K<sub>2</sub>Li<sub>2</sub>AgBr<sub>5</sub> (Pna2<sub>1</sub>) / ML-r2SCAN+rVV10 / shear modulus G: 7.8 GPa
Ti<sub>3</sub>Au–H-terminated diamond(110) interface / ML-DFT-r2SCAN / interfacial energy σ: 1.02 J/m²
OsZr gate electrode on a-SiO<sub>2</sub> / ML-DFT-r2SCAN (remark: a learned potential made the glass) / rigid work of separation: 2.28 J/m²
amorphous SiO<sub>2</sub>–Nb<sub>2</sub>O<sub>5</sub>–Al<sub>2</sub>O<sub>3</sub>–CaO (46.3 mol% SiO<sub>2</sub>, 19 mol% Nb<sub>2</sub>O<sub>5</sub>, 17 mol% Al<sub>2</sub>O<sub>3</sub>, 17.7 mol% CaO) / ML-DFT-r2SCAN (remark: a learned potential made the glass) / static relative permittivity ε<sub>r</sub>: 9.2